Estimates for ideal, clean interfaces

Formula  Method  Remark  Result
Ta$_2$C (0001) (P$\bar{3}$m1) on CdS (0001)A (P6$_3$mc)  surrogate r2SCAN+rVV10  this method failed a lab check: work of separation  ideal work of separation (W$_{sep}$) 3.21 J m-2
Ba$_4$Sb$_2$O (001) (I4/mmm) on InPO$_4$ (011) (Cmcm)  surrogate r2SCAN+rVV10  -  ideal work of separation (W$_{sep}$) 1.23 J m-2
YH$_2$ (111) (Fm$\bar{3}$m) on Tm$_2$O$_2$S (0001) (P$\bar{3}$m1)  surrogate r2SCAN+rVV10  this method failed a lab check: work of separation  ideal work of separation (W$_{sep}$) 2.22 J m-2
TiSe$_2$ (0001) (P$\bar{3}$m1) on BaCO$_3$ (100) (Pnma)  surrogate r2SCAN+rVV10  this method failed a lab check: work of separation  ideal work of separation (W$_{sep}$) 0.29 J m-2
YGe (001) (Cmcm) on BaSnO$_3$ (100) (Pm$\bar{3}$m)  surrogate r2SCAN+rVV10  this method failed a lab check: work of separation  ideal work of separation (W$_{sep}$) 2.49 J m-2
Hf (0001) on top of Zr-terminated ZrB$_2$ (0001) (aluminium diboride type)  surrogate r2SCAN+rVV10  this method has passed no lab check, and failed one on pairs that react  separation work 3.91 J m-2
PtGe (011) (Pnma) on HoHg (111) (Pm$\bar{3}$m)  surrogate r2SCAN+rVV10  -  ideal work of separation (W$_{sep}$) 2.78 J m-2
Ti$_5$Si$_3$ (0001) (P6$_3$/mcm) on Ni$_2$In$_3$ (01$\bar{1}$1) (P$\bar{3}$m1)  surrogate r2SCAN+rVV10  -  ideal work of separation (W$_{sep}$) 2.85 J m-2